A fitted model's guesses for real and hypothetical materials (not first-principles results).

* amorphous silicon aluminum oxynitride (Al/(Si+Al) = 0.19, N/(N+O) = 0.43): ML-r2SCAN (remark: a learned potential made the glass) static relative permittivity 6.60
* Ag₂GaAlSe₄ [No. 82]: ML-r2SCAN electronic contribution to the dielectric constant from r2SCAN 6.87
* amorphous SiO₂/HfO₂ gate stack with 3.6×10¹⁴ cations/cm² in its 50% Lu–50% Nb oxide dipole layer: ML-r2SCAN (remark: a learned potential made the glass; this method failed a lab check; the HfO2 is largely crystalline) ΔV_T -0.066 V
* NaCa₂Ga₂N₂H(001) surface [No. 139]: ML-r2SCAN E_surf 0.57 J/m^2
* Zn(NO3)2 [Pa-3], F on O's site: ML-HSE06 (remark: further charges may be stable) (0/-1) thermodynamic transition level above the valence band edge 2.55 eV
* Sr₃BiO₅ [No. 6]: ML-r²SCAN+U estimated energy band gap 0.53 eV
* Ba₂Hf₄O₉F₂ [No. 12], antisite oxygen on the fluorine sublattice, in the growth regime where the defect forms most readily: ML-r²SCAN with HSE06 band edges (remark: further charges may be stable) formation energy with the Fermi level at midgap -0.11 eV
* GeSb2O5 [Pnma]: ML-r2SCAN orientation-averaged linear expansion coefficient α(300 K) 10.2 10⁻⁶/K
* Tc solute in Ag at 450 K: ML-r2SCAN Gibbs free energy of grain boundary segregation -0.04 eV
* CsRbTlBr3 [P21/m]: ML-HSE06 high-frequency relative permittivity 2.89
* InP (111)B/YScO₃ (001) interface: ML-r²SCAN+rVV10 with HSE06 band edges valence-band edge of InP above that of YScO₃ 2.17 eV
* KLi₂Rh₃O₆ [No. 58]: ML-r2SCAN hole effective mass m_p* 5.8 m0